# Properties predicted by machine learning for known or invented materials

ML-r2SCAN+U shifted to the HSE06 gap gives SrMnNpO₅ (P1̄, No. 2) a birefringence value (Δn) at λ = 589 nm of 0.27.
ML-r2SCAN+U shifted to the HSE06 gap gives CaMn₄Mo₄Nb₄O₂₄ (P1, No. 1) a birefringence value (Δn) at λ = 589 nm of 0.31.
ML-r2SCAN+rVV10 shifted to the HSE06 gap predicts that C₁₂H₁₈Cl₂N₂ZnNi (P1̄, No. 2) has a birefringence value (Δn) at λ = 589 nm of 0.154.
ML-r2SCAN+rVV10 shifted to the HSE06 gap predicts that KAlP2S6 (Pmc21) has a birefringence value (Δn) at λ = 589 nm of 0.199.
ML-r2SCAN+U shifted to the HSE06 gap gives Li₄Te₃Si₄O₁₇ (C2/m, No. 12) a birefringence value (Δn) at λ = 589 nm of 0.127.
ML-r2SCAN shifted to the HSE06 gap predicts that K₂Sn(BrO₃)₆ (R3̄, No. 148) has a birefringence value (Δn) at λ = 589 nm of 0.033.
ML-r2SCAN+rVV10 shifted to the HSE06 gap predicts that C7H7MgBrO6 (C2/c) has a birefringence value (Δn) at λ = 589 nm of 0.32.
ML-r2SCAN shifted to the HSE06 gap predicts that HfTi₂Ge₃F₁₈ (P1̄, No. 2) has a birefringence value (Δn) at λ = 589 nm of 0.044.
ML-r2SCAN+U+rVV10 shifted to the HSE06 gap gives TePtO5 (Cm) a birefringence value (Δn) at λ = 589 nm of 0.28.
ML-r2SCAN+rVV10 shifted to the HSE06 gap gives Ag2CdSiSe3O (Cm) a birefringence value (Δn) at λ = 589 nm of 0.248.
ML-r2SCAN+U shifted to the HSE06 gap predicts that AgCo(TeO₄)₂ (P1̄, No. 2) has a birefringence value (Δn) at λ = 589 nm of 0.78.
ML-r2SCAN+rVV10 shifted to the HSE06 gap gives C₄H₅N₃ (C2/c, No. 15) a birefringence value (Δn) at λ = 589 nm of 0.53.
ML-r2SCAN+rVV10 shifted to the HSE06 gap predicts that C₁₂H₁₇BrO₃ (P2₁, No. 4) has a birefringence value (Δn) at λ = 589 nm of 0.113.
ML-r2SCAN shifted to the HSE06 gap predicts that Rb₂KInF₆ (I4/m, No. 87) has a birefringence value (Δn) at λ = 589 nm of 0.0021.
ML-r2SCAN+rVV10 shifted to the HSE06 gap predicts that Rb6Li6U3Te8Se4 (P-4m2) has a birefringence value (Δn) at λ = 589 nm of 0.171.
ML-r2SCAN shifted to the HSE06 gap + SOC predicts that FrReF₈ (P4/nmm, No. 129) has a birefringence value (Δn) at λ = 589 nm of 0.028.
ML-r2SCAN shifted to the HSE06 gap gives Na2Ca3Si2 (Pbcm) a birefringence value (Δn) at λ = 589 nm of 0.45.
ML-r2SCAN+U shifted to the HSE06 gap gives Bi₂MnTiO₆ (P2₁/c, No. 14) a birefringence value (Δn) at λ = 589 nm of 0.064.
ML-r2SCAN shifted to the HSE06 gap gives Na₃AcU₂O₉ (P3̄m1, No. 164) a birefringence value (Δn) at λ = 589 nm of 0.0107.
ML-r2SCAN shifted to the HSE06 gap predicts that Pb₂IrF₈ (C2/m, No. 12) has a birefringence value (Δn) at λ = 589 nm of 0.101.
ML-r2SCAN shifted to the HSE06 gap gives BaSbF5 (P-1) a birefringence value (Δn) at λ = 589 nm of 0.065.
ML-r2SCAN+U shifted to the HSE06 gap predicts that CrPtAsO₆ (P3̄1c, No. 163) has a birefringence value (Δn) at λ = 589 nm of 0.178.
ML-r2SCAN shifted to the HSE06 gap predicts that TiTl₃Ni₂F₁₁ (Cc, No. 9) has a birefringence value (Δn) at λ = 589 nm of 0.0165.
ML-r2SCAN+U+rVV10 shifted to the HSE06 gap predicts that Sr₃In₆Mo₂F₂₆ (P2, No. 3) has a birefringence value (Δn) at λ = 589 nm of 0.103.